1. Au5Pt10Zn3 (Cmmm, no. 65): ML-PBEsol ρ(300 K) 14.6 μΩ cm
2. amorphous Hf78In22 oxynitride with 16% N: ML-r2SCAN+rVV10 (remark: a learned potential made the glass) ρ 9.12 g/cm3
3. Hg3CaSe4 (P-43m, no. 215): ML-r2SCAN electronic contribution to the dielectric constant from r2SCAN 8.4
4. InRhSe3 (R3m): ML-r2SCAN electronic contribution to the dielectric constant from r2SCAN 12.7
5. ZnMg2Cs4Cl10 (I41cd, no. 110): ML-r2SCAN+rVV10 shear modulus 11.3 GPa
6. Sc4MoN4 (I4/m), (001) surface: ML-r2SCAN work function Φ 2.87 eV
7. CoZn4Pt5 (P4/mmm): ML-r2SCAN plasma frequency 6.18 eV
8. Bi2Au2RbCs3 (Pm, no. 6): ML-HSE06 estimated E_gap 1.38 eV